Task: estimate the ML-r2SCAN+U+rVV10 result for trigonal Br6 Cr1 Sc1 (No. 163).
Answer: effective mass of a hole (m*h) 3.7 m₀

Q: What does ML-r2SCAN+rVV10 give for paired Bi-on-K and K-on-Bi antisites in triclinic Bi3 K4 Li2 Na1 Rb2 (No. 1) (charge: 0)?
A: The total energy change on exchanging the positions of two nearby atoms is 1.97 eV.

Q: What does ML-r²SCAN give for the (0001) surface of trigonal Se9 Ta7 (No. 150)?
A: The work function Φ is 4.54 eV.

Q: What does ML-r2SCAN+rVV10 give for the (010) surface of monoclinic Ag2 Ge1 In2 Te6 (No. 9)?
A: The surface energy γ is 0.41 J/m².

Task: estimate the ML-r2SCAN+rVV10 with HSE06 band edges result for monolayer GeS on Cd(0001) (remark: this method failed a lab check).
Answer: Schottky barrier Φn 0.75 eV

Q: What does ML-r2SCAN+rVV10 with HSE06 band edges give for monolayer GaTe on NiTe2 (remark: this method failed a lab check)?
A: The Schottky barrier Φn is 0.92 eV.

Task: estimate the ML-r²SCAN result for the (021) surface of Ti5ZnNi3 (Cm).
Answer: H adsorption energy (r2SCAN) -1.15 eV

Q: What does ML-r²SCAN give for orthorhombic Ag7 Ga7 In1 Po14 (No. 25)?
A: The compression modulus is 39.0 GPa.

Q: What does ML-r2SCAN+rVV10 give for the indium monosulfide (100) (Pnnm)/strontium fluoride (111) (Fm-3m) interface (remark: this method failed a lab check)?
A: The work of separation is 0.27 J/m².

Task: estimate the ML-r2SCAN with HSE06's shift result for amorphous (Bi2O3)0.6(Al2O3)0.4 (remark: a learned potential made the glass; this method failed a lab check).
Answer: predicted E_Tauc 3.42 eV

Q: What does ML-r2SCAN+rVV10 with HSE06 band edges give for the lithium oxide (111) (Fm-3m)/lead selenide (110) (Fm-3m) heterointerface, lattice match 3?
A: The barrier height for holes going from Li2O to PbSe is -1.22 eV.

Q: What does ML-r2SCAN+U give for the (10-10) surface of hexagonal Mo3 S8 Zn2 (No. 186)?
A: The VBM depth below vacuum is 5.26 eV.

Q: What does ML-r2SCAN+rVV10 with HSE06 band edges give for monolayer WSSe (S side down) on Cu(110) (remark: this method failed a lab check)?
A: The Schottky barrier Φn is 0.42 eV.

Task: estimate the ML-r²SCAN result for a neutral Fe vacancy in N2FePd3 (Cmmm) (Fe-rich).
Answer: defect formation enthalpy ΔHf 1.49 eV

Task: estimate the ML-r²SCAN result for a single titanium impurity atom in β-W.
Answer: enthalpy of solution from the pure element -0.39 eV

Task: estimate the ML-r2SCAN+U result for the (111) surface of kieserite-type CoSeO4·H2O.
Answer: surface energy γ 0.39 J/m²

Q: What does ML-PBE0 give for a C atom occupying a N lattice site in hexagonal Al1 N1 (No. 186) (remark: further charges may be stable)?
A: The transition level ε(+/0) measured from the VBM is 1.01 eV.

Q: What does ML-r2SCAN+D4 give for rhombohedral Na1 Nb1 Te2 (No. 166)?
A: The G-modulus is 25.3 GPa.

Q: What does ML-r2SCAN+rVV10 give for the zirconium nitride chloride monolayer/cadmium (0001) interface?
A: The work of separation without relaxation is 0.36 J/m².

Task: estimate the ML-r2SCAN+rVV10 result for the NdZn (110) (Pm-3m)/lanthanum yttrium oxide (110) (Pnma) interface (remark: this method failed a lab check).
Answer: work of separation 1.57 J/m²

Q: What does ML-r2SCAN+U give for orthorhombic La1 Mn1 O5 Y1 (No. 55)?
A: The electron effective mass is 2.02 m₀.

Q: What does ML-r2SCAN+rVV10 give for BL CuIS (remark: this method failed a lab check)?
A: The work of separation is 0.323 J/m².

Task: estimate the ML-r²SCAN result for trigonal Al35 N36 Sc1 (No. 156).
Answer: static dielectric constant 8.4

Q: What does ML-r2SCAN+U give for SO3 (I41md) (remark: without LO-TO splitting)?
A: The maximum zone-center phonon frequency (no LO-TO splitting) is 1438 1/cm.

Q: What does ML-r²SCAN give for the (102) surface of tetragonal As2 Co1 Ni1 Pr1 (No. 129)?
A: The work function Φ is 3.93 eV.

Task: estimate the ML-r²SCAN result for orthorhombic Pd3 Ti5 (No. 65).
Answer: ΔHf -0.42 eV atom⁻¹

Task: estimate the ML-DD-r2SCANH with spin-orbit coupling result for cubic Ba2 Ga3 O6 (No. 217).
Answer: predicted energy gap 2.44 eV

Q: What does ML-HSE06 give for triclinic C17H18O (No. 2)?
A: The predicted energy gap is 3.93 eV.

Task: estimate the ML-r2SCAN+U result for the (10-1) surface of Rh(VO)2(PO4)2 (P21/c) (from the bulk band edges).
Answer: VBM depth below vacuum 6.02 eV

Task: estimate the ML-r²SCAN result for Nb3Sb on amorphous HfO2 (remark: a learned potential made the glass).
Answer: ideal work of separation with unrelaxed surfaces 1.19 J/m²

Task: estimate the ML-r2SCAN+rVV10 result for tetragonal As4 Ga2 Sn1 Zn1 (No. 82) (temperature: 300).
Answer: isotope-pure κph at T = 300 K, averaged over directions (BTE, r2SCAN) 22.2 W m⁻¹ K⁻¹

Task: estimate the ML-r²SCAN result for the (211) surface of cubic C1 La1 Y1 (No. 216).
Answer: surface energy γ 0.91 J/m²